- hexagonal PtWN<sub>2</sub> [P6<sub>3</sub>mc, hexagonal]: ML-r²SCAN+rVV10 Young's modulus E 348 GPa
- tetragonal La<sub>9</sub>Ag<sub>12</sub>Te<sub>2</sub>Pt<sub>4</sub> [P4/mmm, tetragonal]: ML-r²SCAN real part of the dielectric function at 633 nm -1.6
- monoclinic Y<sub>5</sub>NbC<sub>4</sub> [C2/m, monoclinic]: ML-r²SCAN −Re(ε)/Im(ε) at a wavelength of 633 nm 0.03
- orthorhombic BiBe<sub>2</sub>O<sub>2</sub>(AsO<sub>4</sub>) [Pnma, orthorhombic]: ML-r²SCAN shifted to the HSE06 gap refractive index in the long-wavelength limit 1.91